formula	symmetry	theory	remark	highest phonon wavenumber at q = 0 (without LO–TO splitting) [cm-1]
BiNiF5	C2/c	ML-r2SCAN+U	without LO-TO splitting	525
Sr8Zn2GeSi5O16(BO3)4	No. 3	ML-r²SCAN	without LO-TO splitting	1382
Li6Mg3CrGe2O12	Pm	ML-r2SCAN+U	without LO-TO splitting	805
Na6GaGe2	R-3m	ML-r²SCAN	without LO-TO splitting	258